Estimated by a model fitted to DFT

ML-estimated r2SCAN+rVV10 gives P4/mbm Ta3B2(100) on P21/m TaSe3(001) an ideal work of separation (W_sep) of 2.11 J/m^2.

ML-estimated r2SCAN+rVV10 gives the rhombohedral PtCoO2(0001)/cubic Co2FeAl(110) interface an ideal work of separation (W_sep) of 5.74 J/m^2.

ML-estimated r2SCAN+rVV10 predicts that an Ir(001) coating on NbO(110) (remark: this method has passed no lab check, and failed one on pairs that react) has a separation work of 4.2 J/m^2.

ML-estimated r2SCAN+rVV10 predicts that Fe(110) on Al2SiO5(001) (andalusite structure) (remark: this method failed a lab check: a work of adhesion's change between two substrates) has a separation work of 1.02 J/m^2.

ML-estimated r2SCAN+rVV10 predicts that Fm-3m Cu(100) on I4/mcm CoSn2(101) has an ideal work of separation (W_sep) of 2.37 J/m^2.

ML-estimated r2SCAN+rVV10 gives La(111) on TiAl-ended Ti3AlC(001) (antiperovskite structure) (remark: this method has passed no lab check, and failed one on pairs that react) a separation work of 2.18 J/m^2.

ML-estimated r2SCAN+rVV10 gives the cubic Cu(111)/orthorhombic TiSi(110) interface an ideal work of separation (W_sep) of 2.68 J/m^2.

ML-estimated r2SCAN+rVV10 predicts that a Ce(001) coating on B-ended W2B(001) (remark: this method has passed no lab check, and failed one on pairs that react) has a separation work of 3.69 J/m^2.

ML-estimated r2SCAN+rVV10 predicts that the cubic Pd(100)/cubic FeS2(100) interface (remark: this method failed a lab check: work of separation) has an ideal work of separation (W_sep) of 2.55 J/m^2.

ML-estimated r2SCAN+rVV10 gives the tetragonal TaRu(110)/tetragonal Na4OI2(001) interface (remark: this method failed a lab check: work of separation) an ideal work of separation (W_sep) of 0.46 J/m^2.

ML-estimated r2SCAN+rVV10 gives the orthorhombic V6Si5(110)/orthorhombic CaTiO3(001) interface (remark: this method failed a lab check: work of separation) an ideal work of separation (W_sep) of 1.53 J/m^2.

ML-estimated r2SCAN+rVV10 gives a Pt(001) coating on HfGeO4(001) (remark: this method failed a lab check: a work of adhesion's change between two substrates) a separation work of 0.95 J/m^2.

ML-estimated r2SCAN+rVV10 predicts that the orthorhombic YScO3(110)/rhombohedral B6O(0001) interface has an ideal work of separation (W_sep) of 3.01 J/m^2.

ML-estimated r2SCAN+rVV10 predicts that the tetragonal XeIF7(001)/tetragonal SmSF(001) interface has an ideal work of separation (W_sep) of 0.35 J/m^2.

ML-estimated r2SCAN+rVV10 predicts that the W(100) [Im-3m]/tetragonal CsN3(112) interface (remark: this method failed a lab check: work of separation) has an ideal work of separation (W_sep) of 1.42 J/m^2.

ML-estimated r2SCAN+rVV10 predicts that Sr(111) on TiAl-ended Ti3AlN(111) (antiperovskite structure) (remark: this method has passed no lab check, and failed one on pairs that react) has a separation work of 1.71 J/m^2.

ML-estimated r2SCAN+rVV10 predicts that the orthorhombic YGe3(021)/cubic GaAs(110) interface (remark: this method failed a lab check: work of separation) has an ideal work of separation (W_sep) of 1.15 J/m^2.

ML-estimated r2SCAN+rVV10 predicts that the cubic MgO(100)/rhombohedral CuRhO2(01-12) interface has an ideal work of separation (W_sep) of 2.08 J/m^2.

ML-estimated r2SCAN+rVV10 gives P63/mmc Ru(10-11) on Cmcm NiB(010) an ideal work of separation (W_sep) of 3.84 J/m^2.

ML-estimated r2SCAN+rVV10 gives the tetragonal BaMoO4(101)/monoclinic ZrS3(001) interface an ideal work of separation (W_sep) of 0.3 J/m^2.

ML-estimated r2SCAN+rVV10 predicts that the cubic C(110)/orthorhombic InOF(101) interface has an ideal work of separation (W_sep) of 1.94 J/m^2.

ML-estimated r2SCAN+rVV10 gives the hexagonal NiAs(10-10)/orthorhombic Ag2O3(010) interface (remark: this method failed a lab check: work of separation) an ideal work of separation (W_sep) of 4.31 J/m^2.

ML-estimated r2SCAN+rVV10 gives the orthorhombic CuSe2(001)/rhombohedral YOF(01-12) interface (remark: this method failed a lab check: work of separation) an ideal work of separation (W_sep) of 0.46 J/m^2.

ML-estimated r2SCAN+rVV10 predicts that the cubic TbMg(110)/orthorhombic YSi(010) interface has an ideal work of separation (W_sep) of 1.52 J/m^2.